Rough figures, taken from calculations and perturbed at random

Task: estimate the approximate r2SCAN result for N-site As with an adjacent N vacancy in TaN (WC-type).
Answer: migration barrier (within the (0 0 1) plane) 4.99 eV

Q: What does approximate r2SCAN give for nitrogen migration by the interstitial mechanism in MoS2 (space group P63/mmc) (bulk 2H, charge 0, unpaired electrons: 1)?
A: The migration enthalpy (within the (0 0 1) plane) is 1.72 eV.